1. PdMg8Y4SO22 (space group P63mc), Ag on the Mg site (Ag_{Mg}): ML-DD-RSH-CAM (remark: further charges may be stable) (-1/0) acceptor level above the valence band 3.29 eV
2. SiO2 (space group P3221), Sn on the Si site (Sn_{Si}): ML-PBE0 (remark: further charges may be stable) (-1/0) acceptor level above the valence band 7.03 eV
3. Ga2Sr3P4 (space group C2/c), Mn on the Ga site (Mn_{Ga}): ML-r²SCAN with HSE06 band edges (remark: further charges may be stable) (-1/0) acceptor level above the valence band 0.46 eV
4. IrPS (space group P213), N on the S site (N_{S}): ML-hybrid DFT (HSE06) (remark: further charges may be stable) (-1/0) acceptor level above the valence band 0.54 eV
5. ZnCu2SiTe4 (space group I-42m), Mn on the Si site (Mn_{Si}): ML-hybrid DFT (HSE06) (remark: further charges may be stable) (-1/0) acceptor level above the valence band 0.15 eV
6. Al2InAg3Se6 (space group I-4), vacant Se site (Va_{Se}): ML-DD-RSH-CAM (remark: further charges may be stable) (-1/0) acceptor level above the valence band 2.07 eV
7. ZnSi15HgGe2As15 (space group P-3), vacant As site (Va_{As}): ML-hybrid DFT (HSE06) (remark: further charges may be stable) (-1/0) acceptor level above the valence band 0.36 eV
8. CaP2O6 (space group Cc), C on the O site (C_{O}): ML-DD-RSH-CAM (remark: further charges may be stable) (-1/0) acceptor level above the valence band 6.16 eV
9. ordered GaAs0.8P0.2 (space group R3m), vacant P site (Va_{P}): ML-r²SCAN+rVV10 with HSE06 band edges (remark: further charges may be stable) (-1/0) acceptor level above the valence band 0.66 eV
10. Ca5ZnO6 (space group C2/m), Li on Zn's site: ML-r²SCAN with HSE06 band edges (remark: further charges may be stable) (-1/0) acceptor level above the valence band 0.78 eV
11. Mg3Cd9Te12W9S17 (space group P1), Te-on-Mg antisite (Te_{Mg}): ML-hybrid DFT (HSE06) (remark: further charges may be stable) (-1/0) acceptor level above the valence band 0.91 eV
12. olivine-type Mg2GeS4, Ga on the Ge site (Ga_{Ge}): ML-r²SCAN with HSE06 band edges (remark: further charges may be stable) (-1/0) acceptor level above the valence band 0.72 eV